Estimates for ideal, clean interfaces

## La3TaO7(001) covered by ZrW2(110)
estimated r2SCAN+rVV10 results
remark: this method failed a lab check: work of separation
work of separation: 2.3 J/m²

## Rb2CaH4(001) covered by Ba2OTe(001)
estimated r2SCAN+rVV10 results
work of separation: 0.2 J/m²

## Pm-3m HoRh(111) on P4/mbm Mo3B2(110)
estimated r2SCAN+rVV10 results
work of separation: 4.32 J/m²

## Au(111) on N-ended Ta2N(11−21) (ε-Fe2N structure)
estimated r2SCAN+rVV10 results
remark: this method has passed no lab check, and failed one on pairs that react
work of separation: 1.52 J/m²

## YSi(001) covered by Pd4S(100)
estimated r2SCAN+rVV10 results
work of separation: 3.83 J/m²

## PtCoO2(0001) covered by ZrGe2(021)
estimated r2SCAN+rVV10 results
work of separation: 4.77 J/m²

## Nb2AlC(0001) covered by Ti3O(10-10)
estimated r2SCAN+rVV10 results
work of separation: 4.09 J/m²

## ScGe(111) covered by Cu(111)
estimated r2SCAN+rVV10 results
work of separation: 2.42 J/m²

## NdTe(100) covered by PdSi(011)
estimated r2SCAN+rVV10 results
work of separation: 1.52 J/m²

## TlBr(110) covered by ThRh3(110)
estimated r2SCAN+rVV10 results
remark: this method failed a lab check: work of separation
work of separation: 1.83 J/m²

## Ta3N5(110) covered by AgCoO2(0001)
estimated r2SCAN+rVV10 results
work of separation: 1.6 J/m²

## cubic C(100) covered by BeS(100)
estimated r2SCAN+rVV10 results
work of separation: 1.8 J/m²

## CuAlSe2(110) covered by Rh(100)
estimated r2SCAN+rVV10 results
remark: this method failed a lab check: work of separation
work of separation: 2.48 J/m²

## C2/m Ni3Sn4(100) on Fm-3m CsF(100)
estimated r2SCAN+rVV10 results
remark: this method failed a lab check: work of separation
work of separation: 0.7 J/m²

## rhombohedral Al2O3(11-23) covered by Ru(10-10)
estimated r2SCAN+rVV10 results
remark: this method failed a lab check: work of separation
work of separation: 1.83 J/m²

## C2/m TaSb2(10-1) on Pm-3m VRh3(111)
estimated r2SCAN+rVV10 results
work of separation: 2.41 J/m²